Machine-learning estimates for possibly hypothetical materials (not calculations):

amorphous Si0.69B0.31O1.02N0.55 / ML-r2SCAN with HSE06's shift (remark: a learned potential made the glass; this method failed a lab check) / predicted Tauc-plot optical bandgap: 5.4 eV
amorphous Ag88Si12 oxide / ML-r2SCAN with HSE06's shift (remark: a learned potential made the glass; this method failed a lab check) / predicted Tauc-plot optical bandgap: 2.0 eV
amorphous Ge26As30Se44 (at.%) / ML-r2SCAN with HSE06's shift (remark: a learned potential made the glass; this method failed a lab check) / predicted Tauc-plot optical bandgap: 1.2 eV
amorphous Sb23Se44S33 (at.%) / ML-r2SCAN with HSE06's shift (remark: a learned potential made the glass; this method failed a lab check) / predicted Tauc-plot optical bandgap: 1.4 eV
amorphous Ta2O5–ZrO2–Al2O3 (52 mol% Ta2O5, 37.4 mol% ZrO2, 10.6 mol% Al2O3) / ML-r2SCAN with HSE06's shift (remark: a learned potential made the glass; this method failed a lab check) / predicted Tauc-plot optical bandgap: 4.8 eV
amorphous Hf27Si29Se44 (at.%) / ML-r2SCAN with HSE06's shift (remark: a learned potential made the glass; this method failed a lab check) / predicted Tauc-plot optical bandgap: 2.0 eV
amorphous GeO2–B2O3–Al2O3 (59.2 mol% GeO2, 28.9 mol% B2O3, 12 mol% Al2O3) / ML-r2SCAN with HSE06's shift (remark: a learned potential made the glass; this method failed a lab check) / predicted Tauc-plot optical bandgap: 5.4 eV
amorphous Si60La21Ca19 oxynitride with 37% N / ML-r2SCAN with HSE06's shift (remark: a learned potential made the glass; this method failed a lab check) / predicted Tauc-plot optical bandgap: 4.7 eV